Estimates, from a fitted model

# ML-estimated band gap E_g [electron volts]; ML-estimated bulk modulus [GPa]
Mn0.09Zn0.91GeN2, 2.85 179
H2Cd(SO3)2, 5.52 26.6
Sr2Ge5BN9, 3.46 131
Tl4HgSe3, 0.77 23.7
Cs2SnI4.9Cl1.1, 1.52 10.2
Li6BCN3F4 (R3m), 5.67 45.3
KSn0.4Ge0.6, 1.02 17.0
Al0.23Ga2.77Fe, 0.40 101
Er6HfZr6W2O29, 3.93 171
Eu3In5O12, 3.10 158
GeIn2Se3, 1.27 34.8
Cd0.9Ba0.1Se, 1.84 50.1
LaSeB0.7Fe0.3O2, 1.97 74
Na0.25K0.75Cl, 8.23 19.7
PrC6N8.99B0.01, 4.27 34.1
Cu2SiHgTe4, 0.84 53
La0.8Bi1.2Te3, 0.23 38.1
Al1.74Fe0.26O3, 3.83 227
Rb3P2I9, 2.04 11.7
SI, 2.29 9.1
AgVN2, 1.21 140
AgBa2BTe4, 1.50 29.3
AgRhSnSe4, 0.63 70
SrNiGe2S6, 1.89 41.2
Cu2.09Zn0.795Cd0.265Ge0.95Te4, 0.83 53
In5Te8Pd, 0.76 27.9
CdMn2Se3 (Cmc21), 2.71 50
Na0.98Ag0.02S, 2.11 24.9
RbZnBr3, 4.93 13.5
AgSn0.52Sb0.48Se2, 0.86 43.7
Sr0.5Os0.03Nb0.97O3, 2.98 124
Gd2O1.5S1.5, 3.83 105